Values estimated by a neural network for materials that may not exist (not first-principles results).

When CMnGe in P2<sub>1</sub>/m is calculated with ML-r2SCAN, the predicted E<sub>g</sub> (with SOC) is 0.0 eV.
We ran ML-r2SCAN on Sc2NbCo9B10 in Cmmm and found that its predicted E<sub>g</sub> (with SOC) is 0.0 eV.
When RhTl<sub>7</sub>Mn<sub>24</sub> in Imm2 is calculated with ML-r2SCAN, the predicted E<sub>g</sub> (with SOC) is 0.0 eV.
When AlSiAsO6 in P-31c is calculated with ML-r2SCAN, the predicted E<sub>g</sub> (with SOC) is 4.1 eV.
When NbNa<sub>3</sub>O<sub>4</sub> in C2/c is calculated with ML-HSE06, the predicted E<sub>g</sub> (with SOC) is 5.8 eV.
When Pt<sub>5</sub>Rb<sub>5</sub>Y<sub>2</sub> in Pmmm is calculated with ML-r2SCAN, the predicted E<sub>g</sub> (with SOC) is 0.0 eV.
We ran ML-HSE06 on La<sub>3</sub>RbCCl<sub>6</sub> in C2/m and found that its predicted E<sub>g</sub> (with SOC) is 1.2 eV.
We ran ML-r2SCAN on Bi<sub>2</sub>Cr<sub>3</sub>AsO<sub>12</sub> in P2<sub>1</sub>2<sub>1</sub>2 and found that its predicted E<sub>g</sub> (with SOC) is 0.0 eV.
When Sn<sub>4</sub>PtNi in I422 is calculated with ML-r2SCAN, the predicted E<sub>g</sub> (with SOC) is 0.0 eV.
When FrNbFe3CoNi4 in Pm is calculated with ML-r2SCAN, the predicted E<sub>g</sub> (with SOC) is 0.0 eV.
When AlIr<sub>4</sub>Rh<sub>5</sub> in P4/mmm is calculated with ML-r2SCAN, the predicted E<sub>g</sub> (with SOC) is 0.0 eV.
When Ir<sub>15</sub>Y<sub>7</sub> in Fd-3m is calculated with ML-r2SCAN, the predicted E<sub>g</sub> (with SOC) is 0.0 eV.